## Ta4NiPd3Pt (space group C2/m)
ML-DFT-r2SCAN results
ΔEf: -0.4 eV atom⁻¹